Predictions of a model fitted to DFT for known or invented materials (not first-principles results)

Formula & Method & Remark & Barrier height ΦBn [eV] \\
\hline
YTe/AlN(0001̄) interface & ML-r2SCAN with HSE06 band edges & this method failed a lab check & 2.09 \\
Y₅Ge₃/c-BN(001) interface & ML-r2SCAN with HSE06 band edges & this method failed a lab check & 3.31 \\
LaZn₄/AlGaN₂(0001̄) interface & ML-r2SCAN with HSE06 band edges & this method failed a lab check & 2.21 \\
ErGa₂/InAlAs₂(110) interface & ML-r2SCAN with HSE06 band edges & this method failed a lab check; 4f levels left out & 0.38 \\